Surrogate-model predictions

Compound  Functional  Remark  Result
YB12 (100)/Nb (110) interface  ML-r2SCAN+rVV10  -  work of separation per unit area 4.8 J m-2
Hf2Si (001)/Ca3GeO (121) interface  ML-r2SCAN+rVV10  this method failed a lab check: work of separation  work of separation per unit area 1.3 J m-2
Pm-3m Ca3BiN(100) on F-43m VFeSb(110)  ML-r2SCAN+rVV10  -  work of separation per unit area 1.61 J m-2
CuZn (110) on CaTiO3 (100)  ML-r2SCAN+rVV10  this method failed a lab check: a work of adhesion's change between two substrates  interface separation energy 0.91 J m-2
HfH2 (101)/hexagonal La (0001) interface  ML-r2SCAN+rVV10  -  work of separation per unit area 1.9 J m-2
Fm-3m NbN(100) on P63/mmc Li3P(0001)  ML-r2SCAN+rVV10  this method failed a lab check: work of separation  work of separation per unit area 1.04 J m-2
Pd3S (001)/SrO (100) interface  ML-r2SCAN+rVV10  this method failed a lab check: work of separation  work of separation per unit area 1.4 J m-2
Cr5B3 (001)/Ga2AsP (001) [zincblende (100)] interface  ML-r2SCAN+rVV10  this method failed a lab check: work of separation  work of separation per unit area 4.12 J m-2
ZrAl3 (001)/SrSnO3 (001) interface  ML-r2SCAN+rVV10  this method failed a lab check: work of separation  work of separation per unit area 2.82 J m-2
RuAl2 (101)/trigonal SiO2 (10-10) interface  ML-r2SCAN+rVV10  -  work of separation per unit area 2.72 J m-2
V5Si3 (100)/SnTe (110) interface  ML-r2SCAN+rVV10  this method failed a lab check: work of separation  work of separation per unit area 2.62 J m-2
Cu3Au (110)/SiTe2 (0001) interface  ML-r2SCAN+rVV10  -  work of separation per unit area 1.53 J m-2
I-4 Cu2ZnSnS4(001) on P-421m BaTe3(001)  ML-r2SCAN+rVV10  -  work of separation per unit area 0.49 J m-2
P63/mmc La(0001) on Pm-3m TiIr3(110)  ML-r2SCAN+rVV10  -  work of separation per unit area 4.4 J m-2
LaGa2 (0001)/MoB (001) interface  ML-r2SCAN+rVV10  -  work of separation per unit area 2.88 J m-2
TaSb2 (001)/Cs2PbCl6 (110) interface  ML-r2SCAN+rVV10  this method failed a lab check: work of separation  work of separation per unit area 1.9 J m-2